# Machine-learning estimates for real and hypothetical materials (not calculations)

[ML-r2SCAN] Ca4O in Pmmm: reflectance (650 nm) = 66.5 %